Surrogate-model predictions

When a tetragonal BaO2(110)/cubic AlSb(111)B junction is calculated with ML-r²SCAN+rVV10, the work of separation is 1.3 J/m².
When a SiO2(101) [I-42d]/trigonal SnS2(0001) junction is calculated with ML-r²SCAN+rVV10, the work of separation is 0.8 J/m².
When a tetragonal Sn(110)/tetragonal La2O2Te(101) junction is calculated with ML-r²SCAN+rVV10 (remark: this method failed a lab check: work of separation), the work of separation is 0.6 J/m².
When a D88 Ti5Si3(10-10)/B20 PdGa(100) junction is calculated with ML-r²SCAN+rVV10, the work of separation is 3.4 J/m².
We ran ML-r²SCAN+rVV10 on a tetragonal PdHg(111)/L12 VIr3(100) junction and found that its work of separation is 3.8 J/m².
We ran ML-r²SCAN+rVV10 on P4/mmm CuAu(110) on I41md NbAs(001) and found that its work of separation is 3.7 J/m².
We ran ML-r²SCAN+rVV10 on an orthorhombic Hf3AlN(021)/tetragonal GeO2(101) junction (remark: this method failed a lab check: work of separation) and found that its work of separation is 4.4 J/m².
We ran ML-r²SCAN+rVV10 on a monoclinic MoO2(100)/cubic ScAl3(111) junction and found that its work of separation is 2.3 J/m².
We ran ML-r²SCAN+rVV10 on a perovskite Ti3AlN(110)/cubic LiI(110) junction (remark: this method failed a lab check: work of separation) and found that its work of separation is 1.3 J/m².
When a hexagonal PdTe(10-10)/orthorhombic NbB(010) junction is calculated with ML-r²SCAN+rVV10, the work of separation is 3.2 J/m².
We ran ML-r²SCAN+rVV10 on Fm-3m Rh(110) on P63/mmc Ru(0001) and found that its work of separation is 4.7 J/m².
We ran ML-r²SCAN+rVV10 on the N-terminated ε-TaN-type TaN(11−21)–Ir(111) interface (remark: this method has passed no lab check, and failed one on pairs that react) and found that its work of separation is 3.2 J/m².